# Properties predicted by machine learning (not first-principles results)

trigonal BaAgInF<sub>6</sub> (space group P312, #149)
functional: ML-DFT (r2SCAN)
static permittivity: 7